Machine-learning estimates (not calculations).

compound	space group	case	functional	result
CaBe3O4	P-62c	(10-10) surface	an ML model of the study of adsorption in HSE06+D4 (starting from r2SCAN's structures)	S adsorption energy (HSE06+D4) 0.07 eV
Cu2ZnGeTe3Se	Cm	(111) surface	ML-r²SCAN	oxygen adsorption energy calculated with the r²SCAN functional 1.14 eV
Ag2BeSnTe4	I-4	(1 0 0) surface	an ML model of the study of adsorption in HSE06 (starting from r2SCAN+rVV10's structures)	ΔE_ads(CO) at the HSE06 level -0.50 eV
ZrCo7Si3	P4/nmm	(0 0 1) surface	ML-RPBE	H adsorption energy (RPBE) -0.46 eV
ZrPd5Sb	P4/mmm	(1 0 3) surface	ML-RPBE	C adsorption energy (RPBE) 3.00 eV
Cu19Sn16	P1	(01-1) surface	ML-r²SCAN	hydrogen adsorption energy calculated with the r²SCAN functional -0.13 eV
Zn5SiSe8Cl2O	C2/c	(010) surface	ML-r²SCAN	NH3 adsorption energy using the regularized-restored SCAN (r²SCAN) functional -1.17 eV
PaAg2P2	Pnma	(201) surface	ML-RPBE	N adsorption energy (RPBE) -0.77 eV
PrTl2	Cmmm	(0 1 0) surface	ML-RPBE	S adsorption energy (RPBE) -1.84 eV
Ti2W2N3	Cmmm	(2 0 1) surface	an ML model of the study of adsorption in HSE06+D4 (starting from r2SCAN's structures)	H adsorption energy (HSE06+D4) -0.91 eV
Mg5N4	I4/m	(0 0 1) surface	ML-RPBE	E_ads of CO (RPBE) -1.34 eV
Ru2ZnGe	Fm-3m	(3 3 1) surface	an ML model of the study of adsorption in HSE06+D4 (starting from r2SCAN's structures)	H adsorption energy (HSE06+D4) -0.84 eV